Estimates from a network trained on simulations for materials that may not exist:

an amorphous SiO$_2$/HfO$_2$ stack with a layer of cerium oxide at a cation areal density of 3.6×10¹⁴ cm⁻² was studied in ML-r2SCAN meta-GGA (remark: a learned potential made the glass; this method failed a lab check; the HfO2 is largely crystalline), where its threshold voltage shift ΔV$_{th}$ equals -0.486 V. a-SiO$_2$/(Au,Sr)O$_x$/a-HfO$_2$ (Au:Sr = 75:25 in the interlayer) was studied in ML-r2SCAN meta-GGA (remark: a learned potential made the glass; this method failed a lab check; the HfO2 is largely crystalline), where its threshold voltage shift ΔV$_{th}$ equals -0.791 V. Within ML-r2SCAN meta-GGA, AlPtSr (Pbcm) is found to have a B$_0$ of 68 GPa. Within ML-HSE06 hybrid DFT, Ti7TeO16 (P1) is found to have a predicted E$_{gap}$ of 3.05 eV. Within ML-r²SCAN+rVV10 with HSE06 band edges, Cmcm CaPtO3(010) on C2/c ZrMo2O8(001) is found to have a valence-band edge of CaPtO$_3$ above that of ZrMo$_2$O$_8$ of 2.18 eV. Within ML-r²SCAN+rVV10, amorphous AgAsSe (atomic ratio Ag:As:Se = 7:23:70) (remark: a learned potential made the glass) is found to have a tensile modulus of 17.4 GPa. Zr8N5 (P-4m2) was studied in ML-r2SCAN meta-GGA, where its electron-phonon resistivity at 300 K equals 55 μΩ-cm. Within ML-RPBE, the MoFeNaO$_5$(1 1 1) surface (C2/c) is found to have an E$_{ad}$ of S using RPBE of 0.60 eV. HoCoC3 (P3m1) was studied in ML-r2SCAN meta-GGA, where its elastic shear modulus equals 82 GPa. Within ML-r²SCAN with HSE06's shift, amorphous GeTeSe (atomic ratio Ge:Te:Se = 67:9:24) (remark: a learned potential made the glass; this method failed a lab check) is found to have a predicted Tauc gap energy E$_T$ of 0.43 eV. Within ML-r²SCAN+rVV10, Ba2MgCdSb2Se (Immm) (remark: without LO-TO splitting) is found to have a highest phonon wavenumber at q = 0 (without LO–TO splitting) of 277 cm^-1. Within ML-r²SCAN+rVV10 with HSE06 band edges, tetragonal AlInP$_2$(112) [zincblende (110)]/rhombohedral BaGeF$_6$(01$\bar{1}$2) is found to have a valence-band edge of AlInP$_2$ above that of BaGeF$_6$ of 5.63 eV. amorphous Hf–Mg–La–O (28 at.% Hf, 5.3 at.% Mg, 2.1 at.% La and 64.5 at.% O) was studied in ML-r²SCAN with HSE06's shift (remark: a learned potential made the glass; this method failed a lab check), where its predicted Tauc gap energy E$_T$ equals 5.56 eV. Pt$_2$Mg$_2$Sc (Pmmn) was studied in ML-r2SCAN meta-GGA, where its predicted E$_{gap}$ equals 0.00 eV. monolayer SnS2 on Y(0001) was studied in ML-r²SCAN+rVV10 with HSE06 band edges (remark: this method failed a lab check), where its n-type SBH equals 0.74 eV. The neutral Ga vacancy in Ga$_8$Pt$_2$Ni$_3$ (Cmmm) (Ga-rich) was studied in ML-r2SCAN meta-GGA, where its formation energy equals 1.24 eV. the Ca(001)–Si-terminated Mo$_3$Si(110) interface was studied in ML-r²SCAN+rVV10 (remark: this method failed a lab check), where its work of separation (WoS) equals 2.00 J/m². Ag at an interstitial site in ZnSiN$_2$ (Pna2$_1$) (in the growth regime where the defect forms most readily) was studied in ML-r²SCAN with HSE06 band edges (remark: further charges may be stable), where its ΔH$_f$ (E$_F$ = E$_{VBM}$ + E$_g$/2) equals 7.09 eV. Within an ML model of the study of adsorption in HSE06 (starting from r²SCAN's structures), the IrPt(0 0 1) surface (Pmmn) is found to have a ΔE$_{ads}$(OH) at the HSE06 level of 0.54 eV. Within ML-r²SCAN+rVV10, amorphous La–Ta–Hf–O (35.9 at.% La, 1.9 at.% Ta, 1.2 at.% Hf and 61 at.% O) (remark: a learned potential made the glass) is found to have a formation energy of -3.66 eV/atom. Within ML-r²SCAN+rVV10, HfAg$_2$Cs$_2$Se$_4$ (C2/m) is found to have a ΔE$_f$ of -1.13 eV/atom. The (210) surface of GaBaGeO4 (Pna21) was studied in ML-r2SCAN meta-GGA, where its ionization energy equals 5.17 eV. Within ML-HSE06 + spin-orbit coupling, the In$_{0.125}$Ga$_{0.875}$As$_{0.9375}$P$_{0.0625}$/MgSe interface, pseudomorphic on Al$_{0.4375}$Ga$_{0.5625}$As(001) (remark: this method failed a lab check) is found to have a conduction-band edge of MgSe above that of In$_{0.125}$Ga$_{0.875}$As$_{0.9375}$P$_{0.0625}$ of 0.52 eV. Within ML-r2SCAN meta-GGA, amorphous Pb63In37 oxide (remark: a learned potential made the glass) is found to have a DC dielectric constant of 18.3.